compound  symmetry  case  theory  remark  result
bismuth  No. 166  In as a dilute alloying solute  ML-r2SCAN+rVV10  -  heat of solution from its element 0.29 eV
Al0.25Ga0.75As0.9375P0.0625/In0.125Ga0.875As0.6875Sb0.3125 on AlAs0.375P0.625(001)  -  -  ML-HSE06+SOC  this method failed a lab check  electron barrier from the first layer into the second -0.28 eV
AgHg2GaS4  No. 121  F_S, in the growth that favours it most  ML-r2SCAN with HSE06 band edges  further charges may be stable  formation energy with Fermi level in mid gap 0.44 eV
TaO(AsO4)  P-1  (011) surface  an ML model of the study of adsorption in HSE06+D4 (starting from r2SCAN's structures)  -  adsorption energy of F by HSE06+D4 1.79 eV